Task: estimate the ML model of a dielectric-dependent hybrid + SOC result for the CaSnO₃/AgNb₀.₂₅Sb₀.₇₅O₃ heterojunction, (001) orientation, at the in-plane lattice constant of Sr₀.₅Ca₀.₅HfO₃ (remark: this method failed a lab check).
Answer: valence band step from AgNb₀.₂₅Sb₀.₇₅O₃ to CaSnO₃ -1.25 eV